Machine-learning estimates, not calculations

zinc-blende Si₀.₅Ge₀.₅, substitutional magnesium on the germanium site paired with substitutional phosphorus on the germanium site, ordered alloy phase by ML-estimated DFT-HSE06 → binding energy for Fermi energy at the valence band edge (positive means attraction) 0.4 eV